Within ML-r²SCAN, a (001)-oriented surface of RuV₄O₆ (space group No. 25) is found to have a work function Φ of 4.10 eV.
CuMgO2 (space group I41/amd) was studied in ML-r2SCAN and PBEsol+U, where its electronic contribution to the dielectric constant equals 6.25.
Interstitial H in InAl3Sb4 (space group I-42m) was studied in an ML model of the study of a defect (r2SCAN+rVV10, against HSE06's band edges) (remark: further charges may be stable), where its defect formation energy at mid-gap under the most favorable growth conditions equals 1.67 eV.
Ru(101̄1)/1L GeSe was studied in ML-r2SCAN+rVV10, where its unrelaxed separation energy per unit area equals 3.70 J m-2.
Within ML-HSE06+SOC, In₀.₃₁₂₅Ga₀.₆₈₇₅As/InP, (001) orientation, at the in-plane lattice constant of In₀.₃₁₂₅Ga₀.₆₈₇₅As (remark: this method failed a lab check) is found to have an Ev(In₀.₃₁₂₅Ga₀.₆₈₇₅As) - Ev(InP) of 0.40 eV.
Sc₂SnC MAX phase was studied in ML-GGA-PBEsol, where its estimated E_gap equals 0.00 eV.
Ag₂Zn₈Al₃ (space group No. 10) was studied in ML-r²SCAN, where its K0 equals 87 GPa.
Within ML-r²SCAN, a (105)-oriented surface of Sr₂Zn₃P₂S₂ (space group No. 139) is found to have an ionization potential of 3.96 eV.